Task: estimate the ML-r2SCAN with hybrid band edges result for amorphous B2Si2O7 on 4H-SiC (remark: a learned potential made the glass; this method failed a lab check).
Answer: ΔE$_c$ (insulator relative to the semiconductor) 3.6 eV

Task: estimate the ML-r2SCAN with hybrid band edges result for an a-Ti$_{0.8}$Ta$_{0.2}$O$_{2.1}$/4H-SiC stack (remark: a learned potential made the glass; this method failed a lab check).
Answer: ΔE$_c$ (insulator relative to the semiconductor) -0.3 eV

Q: What does ML-r2SCAN with hybrid band edges give for an a-BeZrO$_3$/gallium nitride stack (remark: a learned potential made the glass; this method failed a lab check)?
A: The ΔE$_c$ (insulator relative to the semiconductor) is 1.8 eV.

Q: What does ML-r2SCAN with hybrid band edges give for an a-Al$_{0.6}$Mg$_{0.4}$O$_{0.95}$N$_{0.24}$/gallium arsenide stack (remark: a learned potential made the glass; this method failed a lab check)?
A: The ΔE$_c$ (insulator relative to the semiconductor) is 1.6 eV.

Task: estimate the ML-r2SCAN with hybrid band edges result for an a-La$_{0.6}$Sr$_{0.4}$O$_{1.3}$/4H-SiC stack (remark: a learned potential made the glass; this method failed a lab check).
Answer: ΔE$_c$ (insulator relative to the semiconductor) -0.3 eV

Q: What does ML-r2SCAN with hybrid band edges give for amorphous Al0.5Pr0.5O1.29N0.14 on monolayer MoSe2 (remark: a learned potential made the glass; this method failed a lab check; 4f levels left out)?
A: The ΔE$_c$ (insulator relative to the semiconductor) is 2.7 eV.

Task: estimate the ML-r2SCAN with hybrid band edges result for amorphous LaTaO4 on Si (remark: a learned potential made the glass; this method failed a lab check).
Answer: ΔE$_c$ (insulator relative to the semiconductor) 1.5 eV

Task: estimate the ML-r2SCAN with hybrid band edges result for an a-Zr$_{0.6}$Sn$_{0.4}$O$_2$/InAlAs$_2$ stack (remark: a learned potential made the glass; this method failed a lab check).
Answer: ΔE$_c$ (insulator relative to the semiconductor) 0.3 eV

Task: estimate the ML-r2SCAN with hybrid band edges result for amorphous Sr0.6Zr0.4S1.02N0.25 on GaN (remark: a learned potential made the glass; this method failed a lab check).
Answer: ΔE$_c$ (insulator relative to the semiconductor) 1.0 eV

Q: What does ML-r2SCAN with hybrid band edges give for an a-GaO$_{1.29}$N$_{0.14}$/indium phosphide stack (remark: a learned potential made the glass; this method failed a lab check)?
A: The ΔE$_c$ (insulator relative to the semiconductor) is 0.5 eV.

Task: estimate the ML-r2SCAN with hybrid band edges result for an a-Ge$_{0.9}$Sc$_{0.1}$O$_{1.42}$N$_{0.35}$/AlGaAs$_2$ stack (remark: a learned potential made the glass; this method failed a lab check).
Answer: ΔE$_c$ (insulator relative to the semiconductor) 0.0 eV

Task: estimate the ML-r2SCAN with hybrid band edges result for an a-La$_{0.6}$Hf$_{0.4}$O$_{1.7}$/indium phosphide stack (remark: a learned potential made the glass; this method failed a lab check).
Answer: ΔE$_c$ (insulator relative to the semiconductor) 2.6 eV

Task: estimate the ML-r2SCAN with hybrid band edges result for an a-Al$_{0.6}$Ti$_{0.4}$O$_{1.7}$/gallium arsenide stack (remark: a learned potential made the glass; this method failed a lab check).
Answer: ΔE$_c$ (insulator relative to the semiconductor) 1.2 eV

Task: estimate the ML-r2SCAN with hybrid band edges result for amorphous Ba0.7Ta0.3O1.45 on GaN (remark: a learned potential made the glass; this method failed a lab check).
Answer: ΔE$_c$ (insulator relative to the semiconductor) 1.5 eV

Task: estimate the ML-r2SCAN with hybrid band edges result for amorphous Hf0.7Ge0.3O2 on 4H-SiC (remark: a learned potential made the glass; this method failed a lab check).
Answer: ΔE$_c$ (insulator relative to the semiconductor) 0.8 eV

Q: What does ML-r2SCAN with hybrid band edges give for amorphous La0.9Hf0.1O1.33N0.15 on GaN (remark: a learned potential made the glass; this method failed a lab check)?
A: The ΔE$_c$ (insulator relative to the semiconductor) is 1.3 eV.

Q: What does ML-r2SCAN with hybrid band edges give for amorphous Zr0.7B0.3O1.35N0.34 on GaAs (remark: a learned potential made the glass; this method failed a lab check)?
A: The ΔE$_c$ (insulator relative to the semiconductor) is 1.4 eV.

Task: estimate the ML-r2SCAN with hybrid band edges result for an a-Zr$_{0.6}$Tm$_{0.4}$O$_{1.8}$/gallium nitride stack (remark: a learned potential made the glass; this method failed a lab check; 4f levels left out).
Answer: ΔE$_c$ (insulator relative to the semiconductor) 1.5 eV

Q: What does ML-r2SCAN with hybrid band edges give for an a-HfZnO$_3$/SiGe stack (remark: a learned potential made the glass; this method failed a lab check)?
A: The ΔE$_c$ (insulator relative to the semiconductor) is 1.2 eV.

Q: What does ML-r2SCAN with hybrid band edges give for an a-Si$_{0.8}$Y$_{0.2}$O$_{1.63}$N$_{0.18}$/4H-SiC stack (remark: a learned potential made the glass; this method failed a lab check)?
A: The ΔE$_c$ (insulator relative to the semiconductor) is 2.3 eV.

Task: estimate the ML-r2SCAN with hybrid band edges result for an a-Sc$_{0.6}$Y$_{0.4}$O$_{1.5}$/4H-SiC stack (remark: a learned potential made the glass; this method failed a lab check).
Answer: ΔE$_c$ (insulator relative to the semiconductor) 0.4 eV

Q: What does ML-r2SCAN with hybrid band edges give for an a-MgSnO$_3$/silicon stack (remark: a learned potential made the glass; this method failed a lab check)?
A: The ΔE$_c$ (insulator relative to the semiconductor) is -0.5 eV.

Q: What does ML-r2SCAN with hybrid band edges give for an a-BaTe/gallium nitride stack (remark: a learned potential made the glass; this method failed a lab check)?
A: The ΔE$_c$ (insulator relative to the semiconductor) is 1.0 eV.

Q: What does ML-r2SCAN with hybrid band edges give for an a-Hf$_{0.7}$Y$_{0.3}$O$_{1.13}$N$_{0.48}$/gallium nitride stack (remark: a learned potential made the glass; this method failed a lab check)?
A: The ΔE$_c$ (insulator relative to the semiconductor) is 1.2 eV.

Task: estimate the ML-r2SCAN with hybrid band edges result for an a-Nb$_{0.7}$Mg$_{0.3}$O$_{2.05}$/gallium nitride stack (remark: a learned potential made the glass; this method failed a lab check).
Answer: ΔE$_c$ (insulator relative to the semiconductor) 1.0 eV

Q: What does ML-r2SCAN with hybrid band edges give for amorphous Be2In2O5 on 4H-SiC (remark: a learned potential made the glass; this method failed a lab check)?
A: The ΔE$_c$ (insulator relative to the semiconductor) is -1.4 eV.

Q: What does ML-r2SCAN with hybrid band edges give for an a-Sb$_2$O$_5$/InAlAs$_2$ stack (remark: a learned potential made the glass; this method failed a lab check)?
A: The ΔE$_c$ (insulator relative to the semiconductor) is -0.7 eV.

Task: estimate the ML-r2SCAN with hybrid band edges result for amorphous Sm0.7Zn0.3O1.35 on Si3Ge (remark: a learned potential made the glass; this method failed a lab check; 4f levels left out).
Answer: ΔE$_c$ (insulator relative to the semiconductor) 1.3 eV

Task: estimate the ML-r2SCAN with hybrid band edges result for amorphous Ta0.7Lu0.3O2.2 on monolayer WSe2 (remark: a learned potential made the glass; this method failed a lab check).
Answer: ΔE$_c$ (insulator relative to the semiconductor) 0.8 eV

Task: estimate the ML-r2SCAN with hybrid band edges result for an a-Ti$_{0.6}$Pr$_{0.4}$O$_{1.8}$/4H-SiC stack (remark: a learned potential made the glass; this method failed a lab check; 4f levels left out).
Answer: ΔE$_c$ (insulator relative to the semiconductor) -0.2 eV

Q: What does ML-r2SCAN with hybrid band edges give for an a-Ti$_{0.6}$Be$_{0.4}$O$_{1.37}$N$_{0.15}$/InAlAs$_2$ stack (remark: a learned potential made the glass; this method failed a lab check)?
A: The ΔE$_c$ (insulator relative to the semiconductor) is 0.5 eV.

Task: estimate the ML-r2SCAN with hybrid band edges result for an a-Hf$_{0.9}$Al$_{0.1}$O$_{1.19}$N$_{0.51}$/silicon stack (remark: a learned potential made the glass; this method failed a lab check).
Answer: ΔE$_c$ (insulator relative to the semiconductor) 1.0 eV